Estimates only: a machine-learned model predicted what each named method would give, and no value below is a calculation or measurement. Some random noise has been added.

Evaluating the E_b for neutral defects (> 0 is attractive) for Al on Ti's site next to S on O's site in tetragonal SrTiO3 (I4/mcm) with ML-HSE06 gives about 0.6 eV.
The entry for a pair made of a Be-on-Si substitution and a H-on-C substitution in 4H-SiC records the ML-HSE06 binding energy (positive if bound) for neutral defects as 2.54 eV.
The ML-HSE06 data give the E_bind for neutral pair from neutral constituents (energy released on pairing) for a complex of a tellurium atom occupying a fluorine lattice site and an oxygen atom occupying a fluorine lattice site in cubic CaF2 as 1.6 eV.
The ML-HSE06 binding energy of the complex for neutral defects (positive = bound) for the Be-S pair (Be_Ga–S_Sb) in gallium antimonide is about 1.49 eV.
For the vacancy–aluminum complex (VLa–AlLa) in hexagonal lanthanum oxide, ML-HSE06 gives the pairing energy (energy released on pairing) for neutral defects as 0.3 eV.
For reference, the ML-HSE06 binding energy (positive if they attract) (between neutral defects) for V_{O}-Cr_{Be} in wurtzite beryllium oxide (P6₃mc) is 1.2 eV.
We consider the S–Li complex (S_O–Liᵢ) in tetragonal ZrSiO₄ (I4₁/amd), for which the ML-HSE06 association energy (isolated defects minus complex) for neutral pair from neutral constituents is about 0.31 eV.
Q: What is the ML-HSE06 binding energy (positive if they attract) (between neutral defects) for a defect pair of Mg on the Sc site and a Co interstitial defect in C-type scandium oxide? A: about 4.98 eV.
As for the (Na_Al + B_i) complex in θ-aluminium oxide, the pair binding energy (neutral pair from neutral constituents, energy cost of separating the pair) with ML-HSE06 comes out at 8.61 eV.
The association energy (neutral defects, energy cost of separating the pair) obtained with ML-HSE06 for interstitial Co next to interstitial Pt in monoclinic ZrO2 (P21/c) is about -0.5 eV.
If you need the complex binding energy (isolated defects minus complex) for neutral defects for a S–N defect pair (S_C–N_i) in 4H-SiC, ML-HSE06 gives 1.7 eV.
Modelling a defect pair of Ce-site Y and Ce-site Co in ceria (cerium dioxide) (Fm-3m) with ML-HSE06, one finds that the association energy for neutral pair from neutral constituents (> 0 is attractive) is 0.5 eV.
The ML-HSE06 value of the binding energy E_b (neutral defects, positive if bound) for the N_{O}–Li_{i} center in cuprite Cu2O is 1.72 eV.
For the binding energy (positive if they attract) (between neutral defects) of a Ti–Al defect pair (Ti_{i}–Al_{i}) in cubic ZnS, ML-HSE06 yields 2.02 eV.
For a pair of adjacent defects in single-layer MoTe₂ comprising substitutional S on the Mo site and substitutional Bi on the Mo site, ML-HSE06 gives the binding energy (cost of moving the two defects far apart, all species neutral) as 0.7 eV.
